Near room temperature, the ML-estimated elastic constant C11 of CoMn2F10 is 61 GPa.
Near room temperature, the ML-estimated elastic constant C11 of Fe2.23Ni1.77 is 200 GPa.